Neither calculated nor measured, every value below is a machine-learned model's estimate of what the named method would find. Some random noise has been added.

With ML-estimated HSE06, the neutral-state binding energy for the first-neighbour pair formed by one C atom in an interstitial position and In occupying one Ge site in SiGe is 1.14 eV.
Within ML-estimated r2SCAN, the minimum segregation energy (interface minus semiconductor interior, at the most favourable site) for an extra C atom between lattice sites in the interfacial region of amorphous SiO2/Si(001) (remark: an idealized interface; a learned potential made the glass) comes to -1.34 eV.
Based on ML-estimated HSE06, the total complex binding energy (summed formation energies of the neutral constituents minus that of the neutral cluster) for a vacancy whose nearest neighbours include one Sb and one Sn in Ge is estimated at about 2.3 eV.
In the case of one Au atom in an interstitial position where Zn meets Si(110) (remark: an idealized interface), the dopant segregation energy (best interface site relative to the semiconductor interior, negative if the interface is preferred) from ML-estimated r2SCAN is -2.83 eV.
Modelling a layer of Ir(001) on a substrate of rutile-type TiO2(100) with 4.9e14 N atoms per square centimetre sandwiched between them (remark: this method failed a lab check: a work of adhesion's change between two substrates) with ML-estimated r2SCAN+rVV10, one finds that the relaxed work of separation (impurity left on the energetically preferred surface) is 1.0 J/m².
Question: For an interstitial Hf atom and one Co atom in place of a host Si atom side by side in SiGe, what is the neutral-pair binding energy (positive when the pair is more stable than its separate neutral parts) in ML-estimated HSE06? Answer: 2.3 eV.
For a system consisting of the first-neighbour pair formed by a single P atom replacing Sn and an interstitial Zr atom in litharge-type SnO (remark: all defects neutral), the ML-estimated HSE06 pairwise binding energy is 2.22 eV.
The ML-estimated r2SCAN functional places the bulk-to-interface segregation energy for Ga occupying one Ge site at the boundary between Ge(110) and a film of HfGe (remark: an idealized interface) at about -0.6 eV.
The ML-estimated r2SCAN+rVV10 relaxed work of separation for the Ga(010)/rutile-type TiO2(110) boundary decorated with 7.8 atoms/nm² of C (remark: this method failed a lab check: a work of adhesion's change between two substrates) is 0.8 J/m2.
For a system consisting of SiGe, ordered as zinc blende (the real alloy is random) with substitutional Zn on the Si site sitting right next to an extra Cu atom between lattice sites, the ML-estimated HSE06 defect binding energy (pair and separate parts all uncharged, positive means bound) is 1.8 eV.
